Approximate values from a learned model for real and hypothetical materials

* WSb [P63/mmc], (10-11) surface: ML-r2SCAN meta-GGA WF 4.5 eV
* Ga1 Lu1 O6 Te1 [P312]: ML-HSE06 hybrid DFT high-frequency dielectric constant ε∞ 3.6
* Pb15 Re1 S48 Ti16 [Cm]: ML-r2SCAN meta-GGA formation energy -1.1 eV atom⁻¹
* Co1 Hf6 Zn5 [R3m]: ML-r2SCAN meta-GGA formation energy -0.2 eV atom⁻¹
* Ba0.5Sr0.5TiO3/sodium tantalate, pseudomorphic on K0.5Ag0.5Ta0.75Sb0.25O3(001): an ML model of a dielectric-dependent hybrid+SOC (remark: this method failed a lab check) valence band offset of Ba0.5Sr0.5TiO3 with respect to NaTaO3 0.5 eV
* Ag5 Ti6 (012) surface [Immm]: ML-r2SCAN meta-GGA WF 3.8 eV
* CrZn2O4 [I41/a], (001) surface, from the bulk band edges: ML-HSE06 hybrid DFT VBM depth below vacuum 6.6 eV
* Ga1 Ir2 Ni1 Sc4 Sr1 [I4/mmm], neutral vacant Sr site (Va_Sr), Sr-rich growth conditions: ML-r2SCAN meta-GGA formation energy E_f 2.0 eV
* amorphous Hf0.9Ga0.1O1.95 on GaN: ML-r2SCAN with hybrid band edges (remark: a learned potential made the glass; this method failed a lab check) conduction-edge offset (barrier for electrons) 1.8 eV
* amorphous S74Al26 oxynitride with 12% N: ML-r2SCAN meta-GGA (remark: a learned potential made the glass) estimated electronic gap counting tail states 3.8 eV
* O5 Sn2 Zn1 [Cmcm], Ge-on-O substitution (Ge_O): ML-r2SCAN with HSE06 band edges (remark: further charges may be stable) (0/+) charge transition level above the VBM 2.3 eV
* Mn1 Rb1 S2 [Fddd]: ML-r2SCAN+rVV10 formation energy -1.1 eV atom⁻¹
* F6 K2 Ni1 [P6_3mc]: ML-r2SCAN meta-GGA me* 8 mₑ
* In1 Sb1 Se3 [Cmc2_1]: ML-r2SCAN meta-GGA high-frequency dielectric constant ε∞ (r2SCAN) 12
* Mo1 Sn3 Zr1 [Cmmm]: ML-r2SCAN meta-GGA estimated electronic band gap 0.0 eV
* C2 Se1 Te1 Zr4 (11-22) surface [P-6m2]: ML-RPBE RPBE-calculated chlorine adsorption energy ΔE_Cl* -2.5 eV